ML estimates for possibly hypothetical materials:

LaHf₃AlCu₃Mo₈O₃₃ (R3) | ML-r²SCAN+U | predicted band gap: 1.01 eV
Zr₃TeS₅ (P31m) | ML-r²SCAN+rVV10 | static permittivity: 33.9